Learned estimates of DFT results for real and hypothetical materials (not calculations).

When a film of largely disordered Rh3V on HfSiO4, interfacial oxygen 4.5 nm⁻² is calculated with ML-DFT (r2SCAN) (remark: a learned potential made the glass), the unrelaxed work of separation is 1.6 J/m².
When a film of crystalline MoScN2 on ZrO2 is calculated with ML-DFT (r2SCAN) (remark: a learned potential made the glass), the unrelaxed work of separation is 2.2 J/m².
We ran ML-DFT (r2SCAN) on Co3Au on amorphous ZrO2 (remark: a learned potential made the glass) and found that its unrelaxed work of separation is 1.1 J/m².
We ran ML-DFT (r2SCAN) on a film of Co3Ir on Al2O3, interfacial oxygen 7 nm⁻² (remark: a learned potential made the glass) and found that its unrelaxed work of separation is 1.9 J/m².
We ran ML-DFT (r2SCAN) on FeMo on amorphous Al2O3 (remark: a learned potential made the glass) and found that its unrelaxed work of separation is 2.3 J/m².
We ran ML-DFT (r2SCAN) on a film of crystalline W3Zn on ZrO2 (remark: a learned potential made the glass) and found that its unrelaxed work of separation is 3.0 J/m².
When a film of crystalline HfTaN2 on ZrO2, interfacial oxygen 4.5 nm⁻² is calculated with ML-DFT (r2SCAN) (remark: a learned potential made the glass), the unrelaxed work of separation is 5.5 J/m².
We ran ML-DFT (r2SCAN) on a film of Re3Si on Al2O3 (remark: a learned potential made the glass) and found that its unrelaxed work of separation is 1.4 J/m².
We ran ML-DFT (r2SCAN) on a film of Cd3Tl on HfSiO4 (remark: a learned potential made the glass) and found that its unrelaxed work of separation is 0.3 J/m².
We ran ML-DFT (r2SCAN) on Hf3Pt on amorphous SiO2 (remark: a learned potential made the glass) and found that its unrelaxed work of separation is 3.0 J/m².
We ran ML-DFT (r2SCAN) on a film of Sr3Hf on HfSiO4 (remark: a learned potential made the glass) and found that its unrelaxed work of separation is 2.7 J/m².
When a film of CuTi on HfSiO4 is calculated with ML-DFT (r2SCAN) (remark: a learned potential made the glass), the unrelaxed work of separation is 2.3 J/m².
When a film of Zn3Co on Al2O3 is calculated with ML-DFT (r2SCAN) (remark: a learned potential made the glass), the unrelaxed work of separation is 0.8 J/m².
We ran ML-DFT (r2SCAN) on a film of crystalline TiAuN2 on ZrO2, interfacial oxygen 7 nm⁻² (remark: a learned potential made the glass) and found that its unrelaxed work of separation is 3.7 J/m².
We ran ML-DFT (r2SCAN) on a film of largely disordered Mg3Ru on SiO2 (remark: a learned potential made the glass) and found that its unrelaxed work of separation is 2.0 J/m².
When a film of W3Os on HfO2 is calculated with ML-DFT (r2SCAN) (remark: a learned potential made the glass), the unrelaxed work of separation is 3.0 J/m².
When a film of Ta3Mo on SiO2 is calculated with ML-DFT (r2SCAN) (remark: a learned potential made the glass), the unrelaxed work of separation is 2.4 J/m².
We ran ML-DFT (r2SCAN) on a film of crystalline NbTaN2 on HfO2 (remark: a learned potential made the glass) and found that its unrelaxed work of separation is 1.5 J/m².
We ran ML-DFT (r2SCAN) on a film of In on Al2O3 (remark: a learned potential made the glass) and found that its unrelaxed work of separation is 0.4 J/m².
When a film of crystalline OsPt on HfO2 is calculated with ML-DFT (r2SCAN) (remark: a learned potential made the glass), the unrelaxed work of separation is 1.6 J/m².
We ran ML-DFT (r2SCAN) on a film of crystalline InTa on ZrO2, interfacial oxygen 2 nm⁻² (remark: a learned potential made the glass) and found that its unrelaxed work of separation is 2.7 J/m².
We ran ML-DFT (r2SCAN) on a film of largely disordered W3La on HfO2 (remark: a learned potential made the glass) and found that its unrelaxed work of separation is 3.5 J/m².
We ran ML-DFT (r2SCAN) on a film of largely disordered Ca3Ni on HfSiO4, interfacial oxygen 2 nm⁻² (remark: a learned potential made the glass) and found that its unrelaxed work of separation is 2.7 J/m².
When a film of crystalline TiWC2 on HfSiO4, interfacial oxygen 7 nm⁻² is calculated with ML-DFT (r2SCAN) (remark: a learned potential made the glass), the unrelaxed work of separation is 1.5 J/m².
When a film of Co3Rh on Al2O3 is calculated with ML-DFT (r2SCAN) (remark: a learned potential made the glass), the unrelaxed work of separation is 1.6 J/m².
We ran ML-DFT (r2SCAN) on a film of largely disordered YTi on HfSiO4 (remark: a learned potential made the glass) and found that its unrelaxed work of separation is 3.7 J/m².
When a film of crystalline Mo3LaN4 on Al2O3 is calculated with ML-DFT (r2SCAN) (remark: a learned potential made the glass), the unrelaxed work of separation is 1.7 J/m².
We ran ML-DFT (r2SCAN) on a film of Ca3Ti on Al2O3 (remark: a learned potential made the glass) and found that its unrelaxed work of separation is 3.0 J/m².
When Ir3Al on amorphous HfO2 with 7 O/nm² between them is calculated with ML-DFT (r2SCAN) (remark: a learned potential made the glass), the unrelaxed work of separation is 3.3 J/m².
We ran ML-DFT (r2SCAN) on a film of crystalline Mo3SiN4 on Al2O3 (remark: a learned potential made the glass) and found that its unrelaxed work of separation is 1.7 J/m².
When crystalline AuPt on amorphous HfO2 is calculated with ML-DFT (r2SCAN) (remark: a learned potential made the glass), the unrelaxed work of separation is 1.0 J/m².
We ran ML-DFT (r2SCAN) on a film of Ti3Re on ZrO2 (remark: a learned potential made the glass) and found that its unrelaxed work of separation is 4.2 J/m².